Estimated by a model fitted to DFT

1. wurtzite zinc oxide, interstitial silicon ($\mathrm{Si_{i}}$) diffusion, neutral charge state: ML-predicted DFT (r2SCAN) migration barrier 0.93 eV
2. anatase titanium dioxide, interstitial ruthenium ($\mathrm{Ru_{i}}$) diffusion, 1+ charge state: ML-estimated hybrid DFT (HSE06) migration barrier 1.55 eV
3. zinc-blende ZnTe, $\mathrm{V_{Te}}$-mediated $\mathrm{As_{Te}}$ diffusion, neutral charge state: ML-estimated DFT (r2SCAN) migration barrier 1.71 eV
4. bulk 2H-molybdenum disulfide, interstitial nickel ($\mathrm{Ni_{i}}$) diffusion, 2+ charge state: ML-DFT (r2SCAN) migration barrier 0.95 eV
5. bulk 2H-tungsten disulfide, interstitial antimony ($\mathrm{Sb_{i}}$) diffusion, 3+ charge state: surrogate DFT (r2SCAN) migration barrier 1.51 eV
6. zinc-blende indium phosphide, $\mathrm{V_{P}}$-mediated $\mathrm{C_{P}}$ diffusion, 2+ charge state: ML-DFT (r2SCAN) migration barrier 2.21 eV
7. β-silicon nitride, interstitial selenium ($\mathrm{Se_{i}}$) diffusion, 1+ charge state: ML-hybrid DFT (HSE06) migration barrier 0.4 eV
8. GaN (space group P63mc), O migration by the interstitial mechanism, wurtzite, charge -2: surrogate DFT (r2SCAN) migration barrier 1.65 eV
9. fcc platinum, $\mathrm{V_{Pt}}$-mediated $\mathrm{Ta_{Pt}}$ diffusion: ML-estimated DFT (r2SCAN) migration barrier 1.49 eV
10. zinc-blende boron arsenide, interstitial manganese ($\mathrm{Mn_{i}}$) diffusion, 3+ charge state: ML-estimated DFT (r2SCAN) migration barrier 1.92 eV
11. ordered crystalline IGZO, interstitial tantalum ($\mathrm{Ta_{i}}$) diffusion, 1+ charge state: surrogate DFT (r2SCAN) migration barrier 1.01 eV
12. hexagonal lanthanum oxide, interstitial vanadium diffusion, 3+ charge state: ML-predicted DFT (r2SCAN) migration barrier 1.55 eV